ML-r2SCAN with HSE06 band edges predicts that Ti5Ge3 in contact with Si(111) (remark: this method failed a lab check) has an n-type SBH of 0.36 eV.

ML-HSE06 hybrid DFT gives a substitutional Hf impurity at the O site (HfO) in Na3SbO3 (I-43m) (remark: further charges may be stable) an ε(0/−) − E_v of 3.19 eV.

ML-r2SCAN meta-GGA gives the (001) face of neodymium cobalt germanide (NdCoGe) (P4/nmm) an E_vac − E_F of 2.28 eV.

ML-HSE06 + spin-orbit coupling predicts that the interface of AlAs with Hg0.4375Zn0.125Mg0.4375S0.75Te0.25 grown on InP(110) (remark: this method failed a lab check) has a valence-band offset (AlAs minus Hg0.4375Zn0.125Mg0.4375S0.75Te0.25) of 0.45 eV.

ML-r2SCAN meta-GGA gives Ti2N2Te (P-1) a modulus of rigidity (G) of 41.1 GPa.

ML-r2SCAN meta-GGA predicts that Rh2Ge in contact with Ge(110) has a γ_int of 0.37 J m-2.

ML-r2SCAN+rVV10 gives sodium indium aluminum sulfide (Na4In3AlS8) (R-3m) a B_0 of 60 GPa.

ML-r2SCAN with HSE06's shift gives amorphous Si39As4Se57 (remark: a learned potential made the glass; this method failed a lab check) a predicted band gap energy by the Tauc method of 2.32 eV.

ML-r2SCAN and r2SCAN+rVV10 predicts that potassium barium aluminum telluride (KBa2AlTe4) (Pnma) has an ion-clamped dielectric constant of 5.43.

ML-r2SCAN meta-GGA predicts that the (210) surface of Rh2BeGa (Fm-3m) has an E_vac − E_F of 4.48 eV.

an ML model of a learned potential gives amorphous Te-Sb (22 at.% Sb, balance Te) a mass per unit volume of 6.09 g/cm³.

ML-r2SCAN+rVV10 predicts that Na2Li2HfMgTe5 (P-1) has a B_0 of 32.1 GPa.

ML-HSE06 + spin-orbit coupling predicts that AlAs0.4375P0.5625/GaAs0.8125P0.1875 on GaAs(110) (remark: this method failed a lab check) has a valence-band offset (AlAs0.4375P0.5625 minus GaAs0.8125P0.1875) of -0.71 eV.

ML-r2SCAN meta-GGA gives Sc2Al2SeO5 (P-1) an effective mass of electrons of 1.73 m_e.

ML-r2SCAN meta-GGA gives Ti2In5 on 6H-SiC(0001) a γ_int of 1.50 J m-2.

ML-r2SCAN meta-GGA predicts that a dilute Ba solute in Zr (zirconium) (P63/mmc) has a heat of solution with respect to the pure elemental solute of 2.42 eV.

ML-r2SCAN meta-GGA gives the (112) surface of Tl24PbHg7F40 (I-4m2) a surface energy per unit area of 0.19 J m-2.

ML-r2SCAN meta-GGA gives the a-SiO2/a-HfO2 heterostructure with a ternary oxide interlayer of 75 cation% In and 25 cation% Ti (remark: a learned potential made the glass; this method failed a lab check; the HfO2 is largely crystalline) a V_th shift of -0.111 V.

ML-r2SCAN+U+rVV10 gives Ba4Pb2NCl9 (I-42m) a ΔE_f of -2.29 eV atom⁻¹.

ML-r2SCAN meta-GGA gives crystalline TiTaC2 in contact with amorphous Al2O3, interfacial oxygen 2 nm⁻² (remark: a learned potential made the glass; this method failed a lab check) an effective work function (EWF) of 5.57 eV.

ML-HSE06 hybrid DFT gives Cd2FeAl3O8 (R-3m) a predicted band-gap energy of 3.75 eV.

ML-r2SCAN meta-GGA gives intermetallic Y14ScNi6Ru2 (I41/amd) a Drude plasma energy ħΩ_p of 1.55 eV.

ML-r2SCAN+U+rVV10 predicts that MnH2F4 (C2/m) has an effective mass of electrons of 0.59 m_e.

ML-HSE06 hybrid DFT predicts that interstitial Bi (Bi_{i}) in Sr8Bi4As4S2O19 (P-1) (remark: further charges may be stable) has an ε(0/−) − E_v of 1.89 eV.

ML-r2SCAN+rVV10 predicts that amorphous Si68La32 oxynitride with 36% N (remark: a learned potential made the glass) has a formation energy of -2.54 eV atom⁻¹.

ML-r2SCAN meta-GGA gives CaSc2O4 (calcium scandium oxide) (P21) (remark: without LO-TO splitting) a highest-frequency Γ mode without LO–TO splitting of 677 cm-1.

ML-r2SCAN meta-GGA predicts that intermetallic Pt2NiPd2 (Immm) has a predicted band-gap energy of 0.00 eV.

ML-r2SCAN+rVV10 gives monolayer WSe2 on Ru(0001) an unrelaxed separation energy per unit area of 1.30 J m-2.

ML-r2SCAN meta-GGA gives As2Nb(101) surface (I-42d) a surface energy per unit area of 1.04 J m-2.

ML-r2SCAN meta-GGA gives SrIn2Si2O8 (Fdd2) a total (electronic + ionic) dielectric constant of 10.6.

ML-r2SCAN meta-GGA predicts that LiLu(SO4)2 (P21/m) has a ΔE_f of -2.21 eV atom⁻¹.

ML-r2SCAN+rVV10 gives Mg2BaZn2Se5 (Cmc21) a predicted band-gap energy of 2.27 eV.